{"compound": "Ti₂MgO₅", "space_group": "Cmcm", "system": "Mgᵢ migration, ion charge: 2, path: the easiest", "method": "ML-r2SCAN on a learned potential's paths", "diffusion barrier [eV]": 0.95}
{"compound": "Al₂O₃-HfO₂-TeO₂-SiO₂ glass (molar ratio 46:38:8.8:7.3)", "method": "ML-r2SCAN+rVV10", "remark": "a learned potential made the glass", "energy of formation [eV per atom]": -3.23}
{"compound": "Sn₂Fe₂Sr", "space_group": "C2/m", "method": "ML-r²SCAN", "plasma energy ħω_p [eV]": 2.26}
{"compound": "MoNb₁₂O₃₃(010) surface", "space_group": "C2", "method": "ML-r²SCAN", "surface energy γ [J m-2]": 0.99}
{"compound": "PbTiO₃–KNbO₃ heterointerface (substrate: YInO₃(001))", "method": "an ML model of a dielectric-dependent hybrid + SOC", "remark": "this method failed a lab check", "valence-band offset (first layer minus the second layer) [eV]": 0.90}
{"compound": "NaInO2", "space_group": "R-3m", "system": "interstitial H", "method": "an ML model of the study of a defect (r2SCAN, against HSE06's band edges)", "remark": "further charges may be stable", "ΔE_f of the defect at midgap under optimal growth conditions for its formation [eV]": 0.28}
{"compound": "amorphous Al67Si21Ti8La4 oxide", "method": "ML-r²SCAN", "remark": "a learned potential made the glass", "estimated electronic gap counting tail states [eV]": 3.25}
{"compound": "BaTh(AlO3)2", "space_group": "Pmc21", "method": "ML-HSE06", "remark": "without LO-TO splitting", "highest optical phonon frequency at Γ [cm^-1]": 767}
{"compound": "CaB₂TeO₆", "space_group": "Pna2₁", "method": "ML-r²SCAN", "estimated bandgap energy [eV]": 4.37}
{"compound": "β-(AlₓGa₁₋ₓ)₂O₃ (x = 0.25)–β-(InₓGa₁₋ₓ)₂O₃ (x = 0.25) heterointerface (substrate: β-Ga₂O₃(2̄01))", "method": "an ML model of a dielectric-dependent hybrid + SOC", "remark": "this method failed a lab check", "conduction-band offset (second layer minus the first layer) [eV]": -0.53}
{"compound": "crystalline AgIr on amorphous Al2O3 with 7 O/nm² between them", "method": "ML-r²SCAN", "remark": "a learned potential made the glass; this method failed a lab check", "effective work function of the metal on the dielectric [eV]": 6.25}
{"compound": "amorphous Zn₀.₈Sn₀.₂O₀.₈₇N₀.₂₂/4H-SiC heterojunction", "method": "ML-r2SCAN with hybrid band edges", "remark": "a learned potential made the glass; this method failed a lab check", "conduction band offset (CBO, the insulator relative to the semiconductor) [eV]": -1.85}
{"compound": "TbB₃O₆(21̄2) surface", "space_group": "P1", "system": "from the bulk band edges", "method": "ML-HSE06", "remark": "4f levels left out", "E_vac − E_VBM [eV]": 8.29}
{"compound": "Cc Cu2GeS3(010) on P42/ncm AuBr(001)", "method": "ML-r2SCAN+rVV10", "remark": "this method failed a lab check", "work of separation W_sep [J m-2]": 0.19}
{"compound": "PtCr₂VN(102) surface", "space_group": "P4/mmm", "method": "ML-r²SCAN", "E_vac − E_F [eV]": 4.07}
{"compound": "Se₆₉Sb₁₆Te₁₅ glass", "method": "ML-r²SCAN", "remark": "a learned potential made the glass", "static k value": 20.5}
{"compound": "LaAlₓY₁₋ₓO₃ (x = 0.75)–NaSbO₃ heterointerface (substrate: BaTiO₃(001))", "method": "an ML model of a dielectric-dependent hybrid + SOC", "remark": "this method failed a lab check", "conduction-band offset (second layer minus the first layer) [eV]": -3.90}
{"compound": "ZnSiN₂ (100) [Pna2₁]/Ge (100) [Fd3̄m] heterojunction", "method": "ML-r2SCAN+rVV10 with HSE06 band edges", "valence-band offset (film minus the substrate) [eV]": -2.50}
{"compound": "SnF₄ (001) [I4/mmm]/BaAgP (0001) [P6₃/mmc] heterojunction, coincidence cell 2", "method": "ML-r2SCAN+rVV10 with HSE06 band edges", "valence-band offset (film minus the substrate) [eV]": -5.27}
{"compound": "monolayer PtSe2 on ZrN(100)", "method": "ML-r2SCAN+rVV10", "unrelaxed work of separation W_sep [J m-2]": 1.64}
{"compound": "InₓGa₁₋ₓAs (x = 0.4375)–CdₓMg₁₋ₓSe (x = 0.1875) heterointerface (substrate: InP(001))", "method": "ML-HSE06 + SOC", "remark": "this method failed a lab check", "valence-band offset (first layer minus the second layer) [eV]": 1.57}
{"compound": "Sb impurity in Mo at T = 900 K", "method": "ML-r²SCAN", "grain-boundary segregation free energy ΔG_seg [eV]": -1.08}
{"compound": "Fe₂GeAs", "space_group": "P2₁/c", "method": "ML-r²SCAN", "formation energy from the elements [eV per atom]": -0.02}
{"compound": "AgNdCs₂P₂Cl₁₆", "space_group": "P1̄", "method": "ML-r2SCAN+rVV10", "average electron effective mass [mₑ]": 2.46}